# Machine-learning estimates

At the ML-r2SCAN+rVV10 level, amorphous strontium-indium-germanium-selenium (28 at.% Sr, 10 at.% In, 44 at.% Ge and 18 at.% Se) (remark: a learned potential made the glass) shows a formation energy of -0.65 eV/atom.

According to ML-r2SCAN, amorphous Ti57Hf34Si9 oxide (remark: a learned potential made the glass) has a static dielectric constant of 21.5.